Neural-network predictions for materials that may not exist (not simulated directly).

At the ML-RPBE level, the (0001) surface of CsLi6TaO6 in R-3m shows an O adsorption energy (RPBE) of 2.3 eV. According to ML-HSE06 + spin-orbit coupling, the Si₀.₇₅Ge₀.₁₈₇₅Sn₀.₀₆₂₅/Sn₀.₁₂₅Si₀.₈₇₅ interface, coherently strained to (001)-oriented Ge (remark: this method failed a lab check) has a band offset VBM(first layer) − VBM(second layer) of 0.0 eV. According to ML-r2SCAN, Ca2Pd2Bi in Cmmm has a predicted energy band gap of 0.0 eV. At the ML-r2SCAN+rVV10 level, a-Ge₀.₄₂Pb₀.₃₄Zr₀.₂₄Ox (remark: a learned potential made the glass) shows a Young's modulus E of 53 GPa. At the ML-r2SCAN level, MnNi12Pt3 in P4/mmm shows a formation energy per atom of -0.1 eV per atom. At the ML-r2SCAN level, amorphous silicon magnesium titanium oxynitride (Si₀.₆₃Mg₀.₃₁Ti₀.₀₆O₁.₄₇₂N₀.₁₄₆) (remark: a learned potential made the glass) shows a ΔEf of -2.7 eV per atom. At the ML-r2SCAN level, orthorhombic Ba₂GaS₅Sb in Pnma, #62 shows a r2SCAN electronic dielectric constant of 5.5. According to ML-r2SCAN with HSE06 band edges, the Ra vacancy (V_{Ra}) in monoclinic Al₈O₁₄RaSr in P2/c, #13 (optimal growth conditions for forming the defect) (remark: further charges may be stable) has a midgap formation energy of 1.4 eV. According to ML-HSE06, triclinic Ge₂I₂ORe₄S₇Sb₂ in P1, #1 has a predicted energy band gap of 1.7 eV. According to an ML model of a dielectric-dependent hybrid + spin-orbit coupling, the β-Al₀.₇₅In₀.₅Ga₀.₇₅O₃/β-Ga₂O₃ interface, coherently strained to (001)-oriented β-AlGaO₃ (remark: this method failed a lab check) has a band offset CBM(second layer) − CBM(first layer) of 0.0 eV. According to ML-r2SCAN, trigonal B₇₂N₂₃O₇₂P in P3m1, #156 has a predicted energy band gap of 4.2 eV. According to ML-r2SCAN, orthorhombic AlGd₂Ni₂ in Immm, #71 has a bulk modulus B0 of 91 GPa. According to ML-r2SCAN, NbB3O6 in Pm (remark: without LO-TO splitting) has a highest phonon wavenumber at q = 0 (without LO–TO splitting) of 1431 1/cm. According to ML-r2SCAN with HSE06's shift, amorphous Si74Li15P6Ge5 oxide (remark: a learned potential made the glass; this method failed a lab check) has a predicted optical gap E_opt from Tauc extrapolation of 6.4 eV. According to ML-r2SCAN, quasi-harmonic to first order, hexagonal Mo₂N₂Si₃Zr₃ in P6₃/mmc, #194 has a r2SCAN-calculated average linear thermal expansivity at room temperature of 7 ppm/°C. At the ML-r2SCAN+U level, monoclinic CoCu₂NiO₄ in P2₁, #4 shows a hole effective mass mh* of 3 m₀.